Values estimated by a neural network for possibly hypothetical materials (not simulated directly)

[ML-r2SCAN+rVV10 with HSE06 band edges] P63/mmc Zn (0001)/I-42m Cu2CdGeTe4 (001) interface (remark: this method failed a lab check): barrier height ΦBn = 0.09 eV
[ML-r2SCAN with HSE06 band edges] Cd2Si2AsP3 in C2, V_Si, at the allowed chemical potentials that minimize its formation energy (remark: further charges may be stable): formation energy ΔEf with the Fermi level at the center of the bandgap = 2.22 eV
[ML-r2SCAN] Ti7C6Te in P63/mmc: bulk modulus K = 212 GPa
[ML-r2SCAN+rVV10] HfN2 in Pa-3: mean κ_lat at room temperature with no phonon–isotope scattering (r2SCAN phonon BTE) = 28.1 W/mK
[ML-r2SCAN with HSE06 band edges] Mg6SeSO4 in P-42m, O_i, at the allowed chemical potentials that minimize its formation energy (remark: further charges may be stable): formation energy ΔEf with the Fermi level at the center of the bandgap = 2.23 eV
[ML-r2SCAN] BaMg4Cl2 in Pmn21: bulk modulus K = 25.7 GPa
[ML-r2SCAN+rVV10] amorphous Mo89Nb11 oxide (remark: a learned potential made the glass): modulus of elasticity = 42.5 GPa
[ML-r2SCAN+rVV10] CsRbAl2Te4 in C2/c: bulk modulus K = 18.0 GPa
[ML-r2SCAN+rVV10 with HSE06 band edges] Sr3Si2As4 in C2/c, P_As, at the allowed chemical potentials that minimize its formation energy (remark: further charges may be stable): formation energy ΔEf with the Fermi level at the center of the bandgap = 0.04 eV
[ML-r2SCAN+rVV10 with HSE06 band edges] CdTe2 in P-421m, Te_Cd (remark: further charges may be stable): trap level Et − Ev (0/−1) = 1.05 eV
[ML-HSE06] CoMn2O5 in Imma, (110)-oriented surface, from the bulk band edges: IP = 6.98 eV
[ML-r2SCAN] P0.37Si0.34W0.29O2.475 glass (remark: a learned potential made the glass): DC dielectric constant = 6.12